Machine-learning estimates for possibly hypothetical materials

Task: estimate the ML-r2SCAN result for cubic NaPd2 in Fd-3m, #227.
Answer: unscreened plasma frequency 4.90 eV

Task: estimate the ML-HSE06 + spin-orbit coupling result for GaAs0.3125Sb0.6875/In0.125Al0.875As on AlP(110) (remark: this method failed a lab check).
Answer: conduction band offset ΔEc (positive if lower in the first layer) -0.03 eV

Q: What does ML-r2SCAN give for Ba2SrAu in Pnna?
A: The unscreened plasma frequency is 1.74 eV.

Task: estimate the ML-r2SCAN+rVV10 result for the interface between La(111) and LaScO3(100) (remark: this method failed a lab check).
Answer: work of separation W_sep 1.53 J/m2

Task: estimate the ML-r2SCAN and r2SCAN+rVV10 result for Ag2SnTe2S in Cmc21.
Answer: static relative permittivity 14.7

Q: What does ML-r2SCAN+U give for a neutral oxygen-site vacancy (V_O) in orthorhombic La3MoO7 in Pmn21, #31 (in the oxygen-rich limit)?
A: The ΔEf is 4.21 eV.

Task: estimate the ML-r2SCAN result for TiV4Mo in C2/m.
Answer: shear modulus G 50 GPa

Task: estimate the ML-r2SCAN+rVV10 result for monoclinic Mn3Pd2Te8 in C2/m, #12.
Answer: shear modulus G 16.4 GPa

Q: What does ML-r2SCAN give for ZrTi2Nb2Pd in P4mm?
A: The shear modulus G is 36.0 GPa.

Task: estimate the ML-r2SCAN result for trigonal Rb3Eu(PO4)2 in P-3m1, #164.
Answer: me* 11.0 m₀

Task: estimate the ML-r2SCAN+rVV10 with HSE06 band edges result for Pca21 HfO2(110) on P42/mnm GeO2(110).
Answer: valence band offset ΔEv (positive if lower in the substrate) 0.00 eV

Q: What does ML-r2SCAN give for In/amorphous Al2O3 (remark: a learned potential made the glass)?
A: The unrelaxed work of adhesion is 0.38 J/m2.

Q: What does ML-r2SCAN give for the (01-13) surface of Ca6N3Br2F in P-3m1?
A: The surface formation energy is 0.66 J/m2.

Q: What does ML-r2SCAN+rVV10 with HSE06 band edges give for the TiS2/monolayer WSi2N4 contact (remark: this method failed a lab check)?
A: The Schottky barrier Φn is 2.38 eV.

Task: estimate the ML-r2SCAN+rVV10 result for a neutral O vacancy in Mn5O8 in Pmn21 (O-rich).
Answer: ΔEf 2.87 eV

Task: estimate the ML-r2SCAN result for m-Nb12O29.
Answer: formation energy -2.87 eV atom⁻¹

Q: What does ML-r2SCAN+rVV10 with HSE06 band edges give for monoclinic La2SiO5(010) contacted by hexagonal YSi2(11-20) (remark: this method failed a lab check)?
A: The Schottky barrier Φn is 2.12 eV.

Task: estimate the ML-r2SCAN result for monoclinic AgScP2O7 in P21/c, #14 (remark: without LO-TO splitting).
Answer: highest Γ-point phonon frequency 1221 cm^-1

Task: estimate the ML-HSE06 result for trigonal AgHgRhF6 in P-31c, #163.
Answer: optical dielectric constant 2.96

Task: estimate the ML model of a learned potential result for a-Ge35Si38Te27.
Answer: mass per unit volume 4.48 g cm⁻³

Q: What does ML-r2SCANh give for monoclinic Sr8Nb7O24(AsO4) in Cm, #8?
A: The formation energy is -3.04 eV atom⁻¹.

Q: What does ML-r2SCAN give for tetragonal Y2S (101) in P4/nmm, #129?
A: The work function φ is 2.96 eV.

Q: What does ML-r2SCAN with HSE06 band edges give for arsenic-site tungsten (W_As) in cubic BAs in F-43m, #216 (remark: further charges may be stable)?
A: The (1+/0) defect level above the top of the valence band is 0.53 eV.

Q: What does an ML model of a dielectric-dependent hybrid + spin-orbit coupling give for the interface of K0.5Na0.5Ta0.5Nb0.5O3 with KTaxNb1−xO3 (x = 0.75), coherently strained to (001)-oriented SrTiO3 (remark: this method failed a lab check)?
A: The conduction band offset ΔEc (positive if lower in the first layer) is -0.04 eV.

Task: estimate the ML-r2SCAN result for Nb2GaZn in Cmmm.
Answer: formation energy -0.25 eV atom⁻¹

Q: What does ML-r2SCAN with HSE06 band edges give for the BP(110)/V3Ir interface (remark: this method failed a lab check)?
A: The Schottky barrier Φn is 1.28 eV.

Q: What does ML-r2SCAN give for orthorhombic ScAl3O6 (100) in Pbca, #61 (from the bulk band edges)?
A: The ionization energy is 7.03 eV.

Task: estimate the ML-r2SCAN result for cubic ZrCo2 (211) in Fd-3m, #227.
Answer: surface formation energy 2.40 J/m2

Task: estimate the ML-r2SCAN result for PbHf3N2 in P63/mmc.
Answer: intraband plasma energy at the r2SCAN level 4.31 eV

Q: What does ML-r2SCAN+rVV10 with HSE06 band edges give for silver-site strontium (Sr_Ag) in monoclinic Ag2HgSnTe3S in Cm, #8 (defect formation energy minimized over growth conditions) (remark: further charges may be stable)?
A: The defect formation energy E^f for a mid-gap Fermi level is 1.46 eV.

Q: What does ML-r2SCAN+rVV10 with HSE06 band edges give for Fm-3m HfO2(111) on Fm-3m Rb2PbCl6(100)?
A: The valence band offset ΔEv (positive if lower in the substrate) is 0.03 eV.

Task: estimate the ML-r2SCAN result for CaBeAs2 in Fmm2.
Answer: formation energy -0.73 eV atom⁻¹